Surrogate-model predictions for materials that may not exist (not first-principles results):

Calculations on Zn3In9GeSb3Se15 (P-1) with ML-r²SCAN yield an electronic part of the relative permittivity at the r²SCAN level of 10.2. With ML-r2SCAN+rVV10 with HSE06 band edges, we obtain for TiN(100) on a Bi2O3(010) substrate (remark: this method failed a lab check) a barrier height Φ_Bn of 0.47 eV. With ML-r²SCAN, we obtain for a film of crystalline V3TaN4 on Al2O3 (remark: a learned potential made the glass) a work per unit area to separate the interface without relaxation of 1.36 J m⁻². Calculations on LaThSe2 (R-3m) with ML-r²SCAN yield a room-temperature resistivity of 27.9 uOhm cm. Calculations on Cs2MgHF3 (Immm) with ML-r²SCAN yield a predicted E_g of 5.06 eV. Calculations on WTeSe glass (atomic ratio W:Te:Se = 19:78:3) with ML-r2SCAN+rVV10 (remark: a learned potential made the glass) yield a density of 6.35 g/cc. With ML-r2SCAN+rVV10, we obtain for In2O3(110) grown on NaBr(100) (remark: this method failed a lab check) a separation work of 0.68 J m⁻². With ML-r2SCAN, from the Fermi surface, we obtain for Ni3RhBi4 (P-31c) an average plasma frequency of 4.78 eV.